Mo₃Si/Ge (111) Schottky contact by ML-r2SCAN with HSE06 band edges (remark: this method failed a lab check) → Schottky barrier height for electrons 0.61 eV
RhIn/Si (111) Schottky contact, with segregated Zn by ML-r2SCAN with HSE06 band edges (remark: this method failed a lab check) → Schottky barrier height for electrons 0.67 eV
MgIr₂/ZnO (0001̄) Schottky contact by ML-r2SCAN with HSE06 band edges (remark: this method failed a lab check) → Schottky barrier height for electrons 0.08 eV
La₅Si₃/GaN (0001) Schottky contact by ML-r2SCAN with HSE06 band edges (remark: this method failed a lab check) → Schottky barrier height for electrons 0.42 eV
WIr3 on InGaP2(001) by ML-r2SCAN with HSE06 band edges (remark: this method failed a lab check) → Schottky barrier height for electrons 0.77 eV
VAu₂/3C-SiC (110) Schottky contact by ML-r2SCAN with HSE06 band edges (remark: this method failed a lab check) → Schottky barrier height for electrons 0.46 eV
LaRu₂/GaSb (001) Schottky contact by ML-r2SCAN with HSE06 band edges (remark: this method failed a lab check) → Schottky barrier height for electrons 0.11 eV
NiAl on Si(111) by ML-r2SCAN with HSE06 band edges (remark: this method failed a lab check) → Schottky barrier height for electrons 0.51 eV
Sn₄As₃/CdS (0001̄) Schottky contact by ML-r2SCAN with HSE06 band edges (remark: this method failed a lab check) → Schottky barrier height for electrons 0.38 eV
Yb/3C-SiC (110) Schottky contact by ML-r2SCAN with HSE06 band edges (remark: this method failed a lab check) → Schottky barrier height for electrons 0.70 eV
WNi4 on ZnO(10-10) by ML-r2SCAN with HSE06 band edges (remark: this method failed a lab check) → Schottky barrier height for electrons 0.05 eV
WB/diamond (111) Schottky contact by ML-r2SCAN with HSE06 band edges (remark: this method failed a lab check) → Schottky barrier height for electrons 4.54 eV
VPt/3C-SiC (110) Schottky contact by ML-r2SCAN with HSE06 band edges (remark: this method failed a lab check) → Schottky barrier height for electrons 0.66 eV
Ni₃B/Si (001) Schottky contact, with segregated As by ML-r2SCAN with HSE06 band edges (remark: this method failed a lab check) → Schottky barrier height for electrons 0.43 eV
Zr₃In/GaAs (001) Schottky contact by ML-r2SCAN with HSE06 band edges (remark: this method failed a lab check) → Schottky barrier height for electrons 0.42 eV
Ti₃Cu₄/AlGaN₂ (0001) Schottky contact by ML-r2SCAN with HSE06 band edges (remark: this method failed a lab check) → Schottky barrier height for electrons 1.19 eV
Pt₂Sn₃/AlN (0001̄) Schottky contact by ML-r2SCAN with HSE06 band edges (remark: this method failed a lab check) → Schottky barrier height for electrons 3.21 eV
Zr2Pd on Ge(111) by ML-r2SCAN with HSE06 band edges (remark: this method failed a lab check) → Schottky barrier height for electrons 0.46 eV
Ti₂Ga/In₂AsP (110) Schottky contact by ML-r2SCAN with HSE06 band edges (remark: this method failed a lab check) → Schottky barrier height for electrons -0.15 eV
Pd₂Si/AlGaN₂ (101̄0) Schottky contact by ML-r2SCAN with HSE06 band edges (remark: this method failed a lab check) → Schottky barrier height for electrons 1.90 eV
YGa2 on InAlAs2(110) by ML-r2SCAN with HSE06 band edges (remark: this method failed a lab check) → Schottky barrier height for electrons 0.36 eV
IrGa/Si (001) Schottky contact by ML-r2SCAN with HSE06 band edges (remark: this method failed a lab check) → Schottky barrier height for electrons 0.64 eV
Nb₃Ga/AlGaAs₂ (001) Schottky contact by ML-r2SCAN with HSE06 band edges (remark: this method failed a lab check) → Schottky barrier height for electrons 0.85 eV
CuSe₂/Si (001) Schottky contact by ML-r2SCAN with HSE06 band edges (remark: this method failed a lab check) → Schottky barrier height for electrons 0.27 eV